Estimates from a network trained on simulations for possibly hypothetical materials

Calculations on TaN-ended Ta2N(−12−11) (ε-Fe2N type) covered by Rh(111) with ML-r2SCAN+rVV10 (remark: this method failed a lab check) yield a contact angle of 28 degrees.
Calculations on Hf4Ti8V3C3N12 in #65 with ML-r²SCAN yield a permittivity at 633 nm (ε2) of 10.6.
With ML-r²SCAN, we obtain for Ca2BiZn4Ge3 in P-4m2 a reflectance (450 nm) of 57.2 %.
Calculations on Al2ZrSe5 in Pnnm with ML-r2SCAN+rVV10 yield a cohesive energy of 4.57 eV/atom.